At the ML-DFT (r2SCAN) level, monoclinic La4NSeS2 (P2/m) shows a phonon-limited resistivity at 300 K of 44.3 μΩ cm. At the ML-DFT (r2SCAN) level, monoclinic V5B5Te8Se12 (C2/m) shows a formation energy of -0.42 eV per atom. According to ML-r2SCAN+rVV10 with HSE06 band edges, a S-on-In antisite in monoclinic radium indium sulfide (RaIn4S7) (Pc) (in the growth limit that most favours this defect) (remark: further charges may be stable) has a formation energy with Fermi level in mid gap of 1.47 eV. According to ML-r2SCAN+rVV10 with HSE06 band edges, Au (111) on hexagonal GaN (11-20) (remark: this method failed a lab check) has an electron barrier of 1.31 eV.